- CsMgVO4 (102) (space group Pnma, no. 62): ML-r²SCAN ionisation energy 5.78 eV